Surrogate-model predictions

- cementite-type Cr3C(001) on a hexagonal ZnO(10-10) substrate: ML-estimated r2SCAN+rVV10 (remark: this method failed a lab check: work of separation) ideal work of separation (W_sep) 3.33 J m⁻²
- bcc Cs(110) on a monoclinic HfTe3(001) substrate: ML-estimated r2SCAN+rVV10 ideal work of separation (W_sep) 0.92 J m⁻²
- P63/mmc ScTe(10-10) on I4/mcm Hf2Si(101): ML-estimated r2SCAN+rVV10 ideal work of separation (W_sep) 1.26 J m⁻²
- Fm-3m Co2MnGe(111) on Fm-3m LaMg3(111): ML-estimated r2SCAN+rVV10 ideal work of separation (W_sep) 3.34 J m⁻²
- cubic V3Sn(100) on a face-centered cubic Al(111) substrate: ML-estimated r2SCAN+rVV10 ideal work of separation (W_sep) 3.12 J m⁻²
- rhombohedral Al2O3(01-12) on a monoclinic HfS3(001) substrate: ML-estimated r2SCAN+rVV10 ideal work of separation (W_sep) 0.4 J m⁻²
- P4/nmm LaOBr(001) on F-43m ScAuSn(100): ML-estimated r2SCAN+rVV10 ideal work of separation (W_sep) 0.34 J m⁻²
- cubic Fe(100) on an orthorhombic V3B4(110) substrate: ML-estimated r2SCAN+rVV10 ideal work of separation (W_sep) 4.18 J m⁻²
- face-centered cubic Al(111) on a hexagonal WN(0001) substrate: ML-estimated r2SCAN+rVV10 ideal work of separation (W_sep) 5.31 J m⁻²
- Pm-3m BaMoO3(100) on Pm-3m ScAl3(110): ML-estimated r2SCAN+rVV10 ideal work of separation (W_sep) 2.43 J m⁻²
- CsCl-type HoMg(110) on a t-ZrO2(100) substrate: ML-estimated r2SCAN+rVV10 (remark: this method failed a lab check: work of separation) ideal work of separation (W_sep) 2.15 J m⁻²
- hcp Er(10-10) on a body-centered cubic W(110) substrate: ML-estimated r2SCAN+rVV10 ideal work of separation (W_sep) 3.63 J m⁻²
- cubic PtAl(100) on a tetragonal YB4(001) substrate: ML-estimated r2SCAN+rVV10 ideal work of separation (W_sep) 2.99 J m⁻²
- R-3m PdCoO2(01-12) on Im-3m Ta(110): ML-estimated r2SCAN+rVV10 ideal work of separation (W_sep) 4.3 J m⁻²
- Cu(111)/Mo-terminated Mo3Si(110) stack: ML-estimated r2SCAN+rVV10 (remark: this method has passed no lab check, and failed one on pairs that react) separation work 4.1 J m⁻²
- cubic CuI(110) on a cubic CrN(100) substrate: ML-estimated r2SCAN+rVV10 ideal work of separation (W_sep) 0.69 J m⁻²
- P63/mcm Ti5Si3(10-10) on I4/mcm CsN3(112): ML-estimated r2SCAN+rVV10 (remark: this method failed a lab check: work of separation) ideal work of separation (W_sep) 1.3 J m⁻²
- L12 Ni3Si(111) on a tetragonal Ni3P(101) substrate: ML-estimated r2SCAN+rVV10 ideal work of separation (W_sep) 3.83 J m⁻²
- MAX-phase V2GaC(0001) on a hexagonal LaCu2(0001) substrate: ML-estimated r2SCAN+rVV10 ideal work of separation (W_sep) 3.79 J m⁻²
- P4/mmm NbRu(101) on P4/mmm TiAlN2(110) [rock salt (100)]: ML-estimated r2SCAN+rVV10 ideal work of separation (W_sep) 3.15 J m⁻²
- Ccce AuSn4(010) on Fm-3m ZrN(100): ML-estimated r2SCAN+rVV10 ideal work of separation (W_sep) 1.47 J m⁻²
- I4/mcm Ba3TiS5(001) on Fm-3m AgBr(100): ML-estimated r2SCAN+rVV10 ideal work of separation (W_sep) 0.83 J m⁻²
- tetragonal BiOCl(001) on a trigonal CaMg2Sb2(0001) substrate: ML-estimated r2SCAN+rVV10 ideal work of separation (W_sep) 0.48 J m⁻²
- B2 YbIn(100) on a rhombohedral Ni3S2(10-11) substrate: ML-estimated r2SCAN+rVV10 ideal work of separation (W_sep) 2.24 J m⁻²
- cubic V3Si(110) on a cubic SrF2(110) substrate: ML-estimated r2SCAN+rVV10 (remark: this method failed a lab check: work of separation) ideal work of separation (W_sep) 1 J m⁻²
- trigonal Ti2O(01-11) on a defect chalcopyrite ZnIn2Se4(001) substrate: ML-estimated r2SCAN+rVV10 (remark: this method failed a lab check: work of separation) ideal work of separation (W_sep) 2.19 J m⁻²
- cubic MgAu(110) on a tetragonal InGaAs2(112) [zincblende (110)] substrate: ML-estimated r2SCAN+rVV10 (remark: this method failed a lab check: work of separation) ideal work of separation (W_sep) 1.23 J m⁻²
- tetragonal Ba4Sb2O(101) on a wolframite-type InNbO4(010) substrate: ML-estimated r2SCAN+rVV10 ideal work of separation (W_sep) 1.18 J m⁻²
- bct In(001) on a tetragonal ZnF2(100) substrate: ML-estimated r2SCAN+rVV10 (remark: this method failed a lab check: work of separation) ideal work of separation (W_sep) 0.4 J m⁻²
- orthorhombic MoGe2(001) on a hexagonal CdSe(10-10) substrate: ML-estimated r2SCAN+rVV10 (remark: this method failed a lab check: work of separation) ideal work of separation (W_sep) 1.13 J m⁻²
- cubic CoAl(100) on a tetragonal CuAl2(110) substrate: ML-estimated r2SCAN+rVV10 ideal work of separation (W_sep) 5.56 J m⁻²
- rhombohedral MoB2(01-12) on an orthorhombic Ag3Sn(001) substrate: ML-estimated r2SCAN+rVV10 ideal work of separation (W_sep) 2.33 J m⁻²